Predictions of a model fitted to DFT for known or invented materials (not calculations).

We ran ML-r²SCAN on CuLa₃O₆ (P2/m) (calculated at 300 K) and found that its percentage contribution of four-phonon processes to the scattering of heat-carrying phonons is 7.4. We ran ML-r²SCAN on HgK₂Se₂ (I4/mmm) (calculated at 300 K) and found that its percentage contribution of four-phonon processes to the scattering of heat-carrying phonons is 14.8. When Na₂CsSb (Fm3̄m) (calculated at 300 K) is calculated with ML-r²SCAN+rVV10, the percentage contribution of four-phonon processes to the scattering of heat-carrying phonons is 17.5. We ran ML-r²SCAN on PdZn₆O₈ (Fm3̄m) (calculated at 300 K) and found that its percentage contribution of four-phonon processes to the scattering of heat-carrying phonons is 11.6. When AlPbIO₆ (P312) (calculated at 300 K) is calculated with ML-r²SCAN, the percentage contribution of four-phonon processes to the scattering of heat-carrying phonons is 9.6. When BeP₃ (Pmmn) (calculated at 300 K) is calculated with ML-r²SCAN, the percentage contribution of four-phonon processes to the scattering of heat-carrying phonons is 5.05. We ran ML-r²SCAN on KB(PO4)(OH) (P-1) (at 300 K) and found that its percentage contribution of four-phonon processes to the scattering of heat-carrying phonons is 17.6. When Cd₃CaO₄ (Cmmm) (calculated at 300 K) is calculated with ML-r²SCAN, the percentage contribution of four-phonon processes to the scattering of heat-carrying phonons is 10.6. When NiPd(RuO3)2 (P-1) (at 300 K) is calculated with ML-r²SCAN+U, the percentage contribution of four-phonon processes to the scattering of heat-carrying phonons is 4.34. When CoLaSeO₆ (P312) (calculated at 300 K) is calculated with ML-r²SCAN+U, the percentage contribution of four-phonon processes to the scattering of heat-carrying phonons is 4.83. When Sc₂Mg₂Te₅ (P3̄m1) (calculated at 300 K) is calculated with ML-r²SCAN+rVV10, the percentage contribution of four-phonon processes to the scattering of heat-carrying phonons is 8.1. We ran ML-r²SCAN on MgBaGe (Pnma) (calculated at 300 K) and found that its percentage contribution of four-phonon processes to the scattering of heat-carrying phonons is 7.0. We ran ML-r²SCAN on MgGe₆ON₈ (P2₁2₁2₁) (calculated at 300 K) and found that its percentage contribution of four-phonon processes to the scattering of heat-carrying phonons is 3.08. When Al₆Ca₄Se₁₂S (I4̄m2) (calculated at 300 K) is calculated with ML-r²SCAN, the percentage contribution of four-phonon processes to the scattering of heat-carrying phonons is 17.8. When P₂O₇ (C2/m) (calculated at 300 K) is calculated with ML-r²SCAN+rVV10, the percentage contribution of four-phonon processes to the scattering of heat-carrying phonons is 32.3. When BaGeN₂ (Cmce) (calculated at 300 K) is calculated with ML-r²SCAN, the percentage contribution of four-phonon processes to the scattering of heat-carrying phonons is 9.5.